Estimated by a model fitted to DFT

ML-r²SCAN+rVV10 predicts that a trigonal AgScSe2(10-12)/orthorhombic Ca2Ge(001) stack has an interfacial work of separation of 1.22 J m⁻².